Estimates, from a fitted model

Columns: ML-estimated elastic constant c13 [GPa]; ML-estimated thermal conductivity κ [W/(m K)]
Mn₀.₉₈Mg₀.₀₁Ca₀.₀₀₉₉Ba₀.₀₀₀₁CO₃, 76 3.9
C₀.₈Ti₀.₂N, 41 11
AlTe₂, 15 1.5
Nd0.25Pr0.75MnPO, 57 3.1
NdMg0.98In0.02Ga, 40 2.2
Cd₈P₃O₁₂F₇, 74 2.0
LaOCl₀.₃₇Br₀.₆₃ (P4/nmm), 37 2.6
GaN0.98O0.02, 100 100
YSi₂Ni₂C, 100 20
Mg₃Eu₂K₂F₁₄, 42 2.7
YTa2B2C (I4/mmm), 110 26
O₀.₃Se₀.₇, 10 1.9
Zr3P4, 71 5.4
Fe0.98Mg0.01Ca0.01Si0.1C0.9O3, 79 3.5
Ta₂Ca, 66 18
NiTlBr₃, 11 0.69
Ti2Nb, 90 14